Surrogate-model predictions

Q: What does estimated r2SCAN+rVV10 give for cubic MgPd(100) deposited on cubic LuMg(100)?
A: The W_sep is 3.69 J/m².